## hexagonal CoSn (0001) covered by trigonal BeF$_2$ (10$\bar{1}$1)
ML-r2SCAN+rVV10 results
remark: this method failed a lab check
work of separation: 0.9 J/m²

## orthorhombic PtO$_2$ (100) covered by orthorhombic Ag$_2$SO$_4$ (001), lattice match 2
ML-r2SCAN+rVV10 results
remark: this method failed a lab check
work of separation: 1.4 J/m²

## cubic GaAs (110) covered by rhombohedral SrCN$_2$ (11$\bar{2}$0), lattice match 2
ML-r2SCAN+rVV10 results
remark: this method failed a lab check
work of separation: 0.9 J/m²

## cubic RbAu (110) covered by tetragonal Ta$_2$Ni (101)
ML-r2SCAN+rVV10 results
remark: this method failed a lab check
work of separation: 1.9 J/m²